formula	functional	remark	conduction-band offset (insulator minus the semiconductor) [eV]
TiO2/3C-SiC gate stack	ML-r²SCAN with hybrid band edges	a learned potential made the glass; this method failed a lab check	0.71
amorphous Al1O0.33N0.78 on Ge7Sn	ML-r²SCAN with hybrid band edges	a learned potential made the glass; this method failed a lab check	2.27
amorphous ScPO4 on GaN	ML-r²SCAN with hybrid band edges	a learned potential made the glass; this method failed a lab check	3.45
amorphous DyBO3 on GaN	ML-r²SCAN with hybrid band edges	a learned potential made the glass; this method failed a lab check; 4f levels left out	2.73
Nd0.6Ga0.4O0.91N0.39/GaN gate stack	ML-r²SCAN with hybrid band edges	a learned potential made the glass; this method failed a lab check; 4f levels left out	0.83
RhPO4/GaN gate stack	ML-r²SCAN with hybrid band edges	a learned potential made the glass; this method failed a lab check	1.92
amorphous Sc0.7Zn0.3O1.35 on 3C-SiC	ML-r²SCAN with hybrid band edges	a learned potential made the glass; this method failed a lab check	2.15
Ti0.8Zr0.2O2/InSb gate stack	ML-r²SCAN with hybrid band edges	a learned potential made the glass; this method failed a lab check	1.82
Si0.7Tb0.3O1.85/GaN gate stack	ML-r²SCAN with hybrid band edges	a learned potential made the glass; this method failed a lab check; 4f levels left out	3.29
Sr0.7Tm0.3O0.99N0.11/Ge gate stack	ML-r²SCAN with hybrid band edges	a learned potential made the glass; this method failed a lab check; 4f levels left out	1.67
Ta0.9Hf0.1O2.45/Ge gate stack	ML-r²SCAN with hybrid band edges	a learned potential made the glass; this method failed a lab check	1.67
Zr0.9Sr0.1O1.16N0.5/GaN gate stack	ML-r²SCAN with hybrid band edges	a learned potential made the glass; this method failed a lab check	0.93